Ta2Se–monolayer bismuth selenide interface by ML-r2SCAN+rVV10 => energy per unit area to separate the interface into unrelaxed slabs 0.33 J/m^2
monolayer HfSe2 on Td-WTe2 by ML-r2SCAN+rVV10 => energy per unit area to separate the interface into unrelaxed slabs 0.25 J/m^2
monolayer MoTe2 on MoSi2(110) by ML-r2SCAN+rVV10 => energy per unit area to separate the interface into unrelaxed slabs 0.92 J/m^2
AuIn2(111)–monolayer tin monoxide interface by ML-r2SCAN+rVV10 => energy per unit area to separate the interface into unrelaxed slabs 0.44 J/m^2